## a-SiO2/a-HfO2 interface with Ba–Zn oxide interlayer (cation ratio 75:25)
ML-r2SCAN results
remark: a learned potential made the glass; this method failed a lab check; the HfO2 is largely crystalline
threshold shift: -1.185 V